1. amorphous gallium-germanium-tellurium (18 at.% Ga, 31 at.% Ge and 51 at.% Te): ML-r2SCAN+D3 (remark: a learned potential made the glass) formation energy -0.07 eV atom⁻¹
2. amorphous arsenic-antimony-selenium (28 at.% As, 15 at.% Sb and 57 at.% Se): ML-r2SCAN+D3 (remark: a learned potential made the glass) formation energy -0.07 eV atom⁻¹